# Properties predicted by machine learning for possibly hypothetical materials (not first-principles results)

When CoGaSe4 (C2/m) is calculated with ML-r²SCAN+rVV10, the formation energy is -0.3 eV per atom.
When GaNaSiSrZn2 (Fmmm) is calculated with ML-r²SCAN+rVV10, the estimated band-gap energy is 0.0 eV.
When P63/mmc CuS(0001) on R-3m RbTbSe2(10-14), fit 2 is calculated with ML-r²SCAN+rVV10 with HSE06 band edges (remark: this method failed a lab check; 4f levels left out), the n-type Schottky barrier height is 1.0 eV.
When Ga2HPt3Te6 (R-3) is calculated with ML-DFT-r2SCAN, the formation energy is -0.4 eV per atom.
When Al2KPSi (Pmmm) is calculated with ML-r²SCAN+rVV10, the bulk elastic modulus is 46 GPa.
When AsCsNaRb (P-3m1) (evaluated at temperature T = 300 K) is calculated with ML-r²SCAN+rVV10, the kL (no isotope scattering) is 0.7 W/m-K.
We ran ML-DFT-r2SCAN on Be3Ir on amorphous HfO2 (remark: a learned potential made the glass) and found that its work of separation with slabs frozen at the interface geometry is 3.6 J/m2.
We ran ML-DFT-r2SCAN on the a-SiO2/a-HfO2 heterostructure with a ternary oxide interlayer of 50 cation% Gd and 50 cation% Sm (remark: a learned potential made the glass; this method failed a lab check; the HfO2 is largely crystalline) and found that its change in threshold voltage is -0.48 V.
When Ba2S4V (P21/m) is calculated with ML-r²SCAN+rVV10, the mh* is 6 mₑ.
When c-BN (001) with an iridium ditelluride overlayer is calculated with ML-r²SCAN with HSE06 band edges (remark: this method failed a lab check), the n-type Schottky barrier height is 3.4 eV.
We ran ML-DFT-r2SCAN on Cr2Fe2SSc2Si (P-4m2) and found that its bulk elastic modulus is 101 GPa.
When the neutral O vacancy (V_O) in ordered Ta0.6Nb0.4SbO5 (Pccm) (O-rich limit) is calculated with ML-DFT-r2SCAN, the ΔEf is 2.8 eV.
When FeRuSi (Cmcm) is calculated with ML-DFT-r2SCAN, the formation energy is -0.3 eV per atom.
We ran ML-DD-RSH-CAM on a Pd atom occupying a La lattice site (Pd_La) in lanthanum hafnate (La2Hf2O7) (Fd-3m) (remark: further charges may be stable) and found that its (+/0) level relative to the valence band maximum is 2.1 eV.
We ran ML-r²SCAN+rVV10 on Cl8InNa2Pu (P-1) and found that its electron effective mass m* is 14 mₑ.
When BAl3Sb4 (P-43m) is calculated with ML-HSEsol, the clamped-ion dielectric permittivity ε(∞) is 11.
When a single N ↔ O site swap in Mn4N3O (P63/mmc) (charge: 0) is calculated with ML-DFT-r2SCAN, the close anti-site pair energy is -0.1 eV.
We ran ML-DFT-r2SCAN on the (11-20) surface of Sc6Sn6As2Se5S5 (P3m1) and found that its E_vac − EF is 4.2 eV.
We ran ML-DFT-r2SCAN on In7Ir2Y (P-62m) and found that its intrinsic resistivity at 300 K is 26 micro-ohm cm.
We ran ML-DFT-r2SCAN on Ge2Ta2Tc5 (P3m1) and found that its estimated band-gap energy is 0.0 eV.
We ran ML-r²SCAN+rVV10 on NaIn4As3 (R-3m) and found that its estimated band-gap energy is 0.0 eV.
When the (001) surface of SrPbSe2 (P4/mmm) is calculated with ML-r²SCAN+rVV10, the VBM depth below vacuum is 4.5 eV.
When 55La2O3–17.1Al2O3–19.8SiO2–8.1Ta2O5 glass (mol%) is calculated with ML-DFT-r2SCAN (remark: a learned potential made the glass), the energy of formation (E_form) is -3.5 eV per atom.
We ran ML-HSE06+SOC on the Ge0.75Si0.25/GaP0.6875As0.3125 heterojunction on GaAs0.8125Sb0.1875(001) (remark: this method failed a lab check) and found that its CBM of GaAs0.3125P0.6875 relative to Si0.25Ge0.75 is 0.2 eV.